Estimates, from a fitted model

Columns: ML-estimated thermal conductivity [W/(m K)]; ML-estimated volume per atom V₀ [Å³]; ML-estimated incompressibility [GPa]
indium selenide (In17Se15): 4.97, 28, 31.6
As2B2Eu: 12.0, 17.9, 70
CsHO3Ti (P21/c): 1.13, 15.5, 38.6
barium strontium oxide (Ba0.8Sr0.2O): 1.41, 20, 78
VNiAs0.9Sb0.1: 2.90, 13.5, 150
OPrSbSe2 (P4/nmm): 1.49, 23, 60
Gd4O12Si3: 3.03, 12.4, 133
KCs3O2: 0.96, 30, 20.4